Estimated by a model fitted to DFT

{"formula": "Rb₂PtS₂(011) [Immm] grown on ThSiO₄(100) [I4₁/amd]", "xc": "ML-estimated r2SCAN+rVV10", "ideal work of separation [J m-2]": 0.9}
{"formula": "NbTe₄(111) [P4/mcc] grown on CaMg₂Bi₂(101̄1) [P3̄m1]", "xc": "ML-estimated r2SCAN+rVV10", "remark": "this method failed a lab check: work of separation", "ideal work of separation [J m-2]": 0.5}